Q: What does ML-r²SCAN give for the Pd_Si–Si_Pd double antisite in LaPdSi (No. 109) (charge: 0)?
A: The energy to exchange two nearby atoms is 0.47 eV.

Q: What does ML-r²SCAN give for Po and Ca on each other's sites in BaSr2Ca3Th3Po12 (I41/a) (charge: 0)?
A: The energy to exchange two nearby atoms is 3.45 eV.

Task: estimate the ML-r²SCAN result for the Al_Sn–Sn_Al double antisite in Sn3Al4 (No. 230) (charge: 0).
Answer: energy to exchange two nearby atoms 0.41 eV

Q: What does ML-r²SCAN give for the Pd_Fe–Fe_Pd double antisite in FePd6 (No. 63) (charge: 0)?
A: The energy to exchange two nearby atoms is 0.27 eV.

Q: What does ML-r2SCAN+U give for the Fe_As–As_Fe double antisite in Mg2Zn2Fe3As3O16 (No. 11) (charge: 0)?
A: The energy to exchange two nearby atoms is 1.28 eV.

Task: estimate the ML-r²SCAN result for the Ge_La–La_Ge double antisite in La5Ge3 (No. 193) (charge: 0).
Answer: energy to exchange two nearby atoms 3.91 eV

Task: estimate the ML-r²SCAN result for the Ta_Sc–Sc_Ta double antisite in ScTa7O19 (No. 188) (charge: 0).
Answer: energy to exchange two nearby atoms 1.18 eV

Task: estimate the ML-r²SCAN result for the Li_Se–Se_Li double antisite in LiZnPSe4 (No. 82) (charge: 0).
Answer: energy to exchange two nearby atoms 2.78 eV

Task: estimate the ML-r²SCAN result for the Nb_Os–Os_Nb double antisite in Nb5Re2Os (No. 139) (charge: 0).
Answer: energy to exchange two nearby atoms 0.51 eV

Q: What does ML-r2SCAN+rVV10 give for the S_Te–Te_S double antisite in TeS (No. 1) (charge: 0)?
A: The energy to exchange two nearby atoms is 0.01 eV.

Task: estimate the ML-r²SCAN result for the Pt_Zn–Zn_Pt double antisite in Ir2Pt3ZnSi4 (No. 115) (charge: 0).
Answer: energy to exchange two nearby atoms 0.20 eV

Task: estimate the ML-r2SCAN+rVV10 result for the Se_Pd–Pd_Se double antisite in PdThSe2 (No. 156) (charge: 0).
Answer: energy to exchange two nearby atoms 2.60 eV

Q: What does ML-r²SCAN give for the Zr_Zn–Zn_Zr double antisite in Sr2Zr12Zn7 (No. 174) (charge: 0)?
A: The energy to exchange two nearby atoms is 1.13 eV.

Q: What does ML-r²SCAN give for B and Cd on each other's sites in RbCdB3O6 (C2/c) (charge: 0)?
A: The energy to exchange two nearby atoms is 3.03 eV.

Task: estimate the ML-r²SCAN result for the Rb_Ge–Ge_Rb double antisite in Rb2GeO3 (No. 15) (charge: 0).
Answer: energy to exchange two nearby atoms 4.71 eV

Task: estimate the ML-r²SCAN result for the In_Li–Li_In double antisite in LiF9In2 (No. 123) (charge: 0).
Answer: energy to exchange two nearby atoms 0.92 eV

Task: estimate the ML-r²SCAN result for the B_As–As_B double antisite in boron subarsenide (B6As) (charge: 0).
Answer: energy to exchange two nearby atoms 2.70 eV

Q: What does ML-r2SCAN+rVV10 give for the Cd_S–S_Cd double antisite in cadmium sulphide (CdS) (No. 154) (charge: 0)?
A: The energy to exchange two nearby atoms is 4.40 eV.

Task: estimate the ML-r²SCAN result for the Ti_Hf–Hf_Ti double antisite in ordered Hf0.5Ti0.5 (No. 63) (charge: 0).
Answer: energy to exchange two nearby atoms 0.44 eV

Q: What does ML-r²SCAN give for Si and V on each other's sites in Ti7VSi5 (R-3m) (charge: 0)?
A: The energy to exchange two nearby atoms is 1.99 eV.

Q: What does ML-r²SCAN give for Tb and V on each other's sites in TbYV2O8 (R-3m) (charge: 0)?
A: The energy to exchange two nearby atoms is 4.87 eV.

Q: What does ML-r²SCAN give for the Cd_Mg–Mg_Cd double antisite in ordered Mg0.5Cd0.5Se (No. 160) (charge: 0)?
A: The energy to exchange two nearby atoms is -0.03 eV.

Q: What does ML-r2SCAN+U give for the O_W–W_O double antisite in tungsten dioxide (WO2) (No. 136) (charge: 0)?
A: The energy to exchange two nearby atoms is 10.97 eV.

Q: What does ML-r²SCAN give for Mg and N on each other's sites in Mg3B2N4 (P2/c) (charge: 0)?
A: The energy to exchange two nearby atoms is 7.07 eV.